Estimated by a model fitted to DFT

ZrIr3(111) on Ta(110) by ML-predicted r²SCAN+rVV10 -> work of separation per unit area 5.51 J/m2
HfB2(0001) on RuGa2(010) by ML-predicted r²SCAN+rVV10 (remark: this method failed a lab check: work of separation) -> work of separation per unit area 4.29 J/m2
CuAu(101) coating on PdCoO2(01−12) by ML-predicted r²SCAN+rVV10 (remark: this method has passed no lab check, and failed one on pairs that react) -> interface separation energy 1.8 J/m2
Pnma PtGe(011) on P42/mnm SnO2(101) by ML-predicted r²SCAN+rVV10 (remark: this method failed a lab check: work of separation) -> work of separation per unit area 1.33 J/m2
Pnma Cr3C2(001) on P63/mmc PtSb(10-10) by ML-predicted r²SCAN+rVV10 -> work of separation per unit area 2.49 J/m2
TaN(10-11) [P-62m] on GeAsSe(001) by ML-predicted r²SCAN+rVV10 (remark: this method failed a lab check: work of separation) -> work of separation per unit area 1.11 J/m2
Pd4S(001) on BaTe(100) by ML-predicted r²SCAN+rVV10 (remark: this method failed a lab check: work of separation) -> work of separation per unit area 1.76 J/m2
MgO2H2(0001) on BaAl2O4(0001) by ML-predicted r²SCAN+rVV10 -> work of separation per unit area 1.27 J/m2
P63/mmc Ti2GaN(0001) on R-3c Ga2O3(0001) by ML-predicted r²SCAN+rVV10 (remark: this method failed a lab check: work of separation) -> work of separation per unit area 3.38 J/m2
Cmcm V2B3(111) on Fm-3m Pb(111) by ML-predicted r²SCAN+rVV10 -> work of separation per unit area 1.89 J/m2
Bi2Ru2O7(111) on MgI2(0001) by ML-predicted r²SCAN+rVV10 (remark: this method failed a lab check: work of separation) -> work of separation per unit area 0.36 J/m2
I4/mmm NbGa3(112) on Fm-3m ScB12(100) by ML-predicted r²SCAN+rVV10 -> work of separation per unit area 3.23 J/m2
Cu2SiS3(010) on CaO(100) by ML-predicted r²SCAN+rVV10 -> work of separation per unit area 0.85 J/m2
Cu(111) on ZrPtGe(001) by ML-predicted r²SCAN+rVV10 -> work of separation per unit area 3.11 J/m2
Bi2Te3(0001) on WS2(0001) by ML-predicted r²SCAN+rVV10 -> work of separation per unit area 0.27 J/m2
Mo2C(010) on LaSn3(110) by ML-predicted r²SCAN+rVV10 -> work of separation per unit area 2.75 J/m2
TiSi2(001) [Fddd] on In4Se3(010) by ML-predicted r²SCAN+rVV10 (remark: this method failed a lab check: work of separation) -> work of separation per unit area 0.67 J/m2
Cu2CdGeSe4(001) on Ba2CaWO6(110) by ML-predicted r²SCAN+rVV10 -> work of separation per unit area 0.93 J/m2
CuZn(110) coating on C-terminated WC(0001) by ML-predicted r²SCAN+rVV10 (remark: this method has passed no lab check, and failed one on pairs that react) -> interface separation energy 4.02 J/m2
BaSrTi2O6(110) [perovskite (100)] on NaLuS2(10-14) by ML-predicted r²SCAN+rVV10 -> work of separation per unit area 1.69 J/m2
WSe2(0001) on InNbO4(010) by ML-predicted r²SCAN+rVV10 -> work of separation per unit area 0.37 J/m2
Pd(001) on Pd2Si(10−11) (Fe2P structure) by ML-predicted r²SCAN+rVV10 (remark: this method has passed no lab check, and failed one on pairs that react) -> interface separation energy 3.49 J/m2
Fd-3m LaRh2(110) on P-3m1 Ta2C(0001) by ML-predicted r²SCAN+rVV10 -> work of separation per unit area 4.59 J/m2
HfTe3(001) on CuGaO2(01-12) by ML-predicted r²SCAN+rVV10 (remark: this method failed a lab check: work of separation) -> work of separation per unit area 0.5 J/m2